# Properties predicted by machine learning for known or invented materials (not calculations)

With ML-DFT-r2SCAN, we obtain for a film of crystalline RuW on a-ZrO₂ (remark: a learned potential made the glass; this method failed a lab check) an effective work function of 4.14 eV.

With ML-DFT-r2SCAN, we obtain for a film of Y₃Mo on a-Al₂O₃ (remark: a learned potential made the glass; this method failed a lab check) an effective work function of 3.38 eV.

Calculations on a film of crystalline MoAlN₂ on a-HfO₂, with 4.5 O/nm² at the interface with ML-DFT-r2SCAN (remark: a learned potential made the glass; this method failed a lab check) yield an effective work function of 4.69 eV.

With ML-DFT-r2SCAN, we obtain for a film of Sr on a-HfSiO₄, with 4.5 O/nm² at the interface (remark: a learned potential made the glass; this method failed a lab check) an effective work function of 3.67 eV.

Calculations on a film of largely disordered LaY on a-Al₂O₃ with ML-DFT-r2SCAN (remark: a learned potential made the glass; this method failed a lab check) yield an effective work function of 3.29 eV.

Calculations on a film of PbZr on a-Al₂O₃ with ML-DFT-r2SCAN (remark: a learned potential made the glass; this method failed a lab check) yield an effective work function of 4.05 eV.

With ML-DFT-r2SCAN, we obtain for a film of Al₃Mo on a-ZrO₂, with 7 O/nm² at the interface (remark: a learned potential made the glass; this method failed a lab check) an effective work function of 3.63 eV.

Calculations on a film of crystalline HfTi on a-HfO₂ with ML-DFT-r2SCAN (remark: a learned potential made the glass; this method failed a lab check) yield an effective work function of 3.59 eV.

Calculations on a film of crystalline Nb₃ZrN₄ on a-ZrO₂ with ML-DFT-r2SCAN (remark: a learned potential made the glass; this method failed a lab check) yield an effective work function of 3.58 eV.

Calculations on a film of Co₃Ba on a-Al₂O₃ with ML-DFT-r2SCAN (remark: a learned potential made the glass; this method failed a lab check) yield an effective work function of 3.31 eV.

Calculations on Zn3Cu on amorphous Al2O3 with ML-DFT-r2SCAN (remark: a learned potential made the glass; this method failed a lab check) yield an effective work function of 3.88 eV.

With ML-DFT-r2SCAN, we obtain for a film of TiV on a-SiO₂ (remark: a learned potential made the glass; this method failed a lab check) an effective work function of 3.77 eV.